Within ML-r2SCAN+rVV10, NiN(PN4) in P4/n is found to have a cohesive energy of 4.59 eV/atom. Sc3CeO6 in P21/m was studied in ML-r2SCAN, where its cohesive energy equals 7.09 eV/atom. Within ML-r2SCAN, RbEu₂F₈ in #12 is found to have a cohesive energy of 4.58 eV/atom. AlP3 in P63/mmc was studied in ML-r2SCAN, where its cohesive energy equals 3.55 eV/atom. Within ML-r2SCAN, Cs₃Lu₅Ag₂O₁₀ in #166 is found to have a cohesive energy of 5.63 eV/atom. K₂TeO₄ (potassium tellurate) in #12 was studied in ML-r2SCAN+rVV10, where its cohesive energy equals 3.79 eV/atom. PbGeS₂ in #14 was studied in ML-r2SCAN+rVV10, where its cohesive energy equals 3.80 eV/atom. TeO4 in I-43m was studied in ML-r2SCAN+rVV10, where its cohesive energy equals 3.12 eV/atom.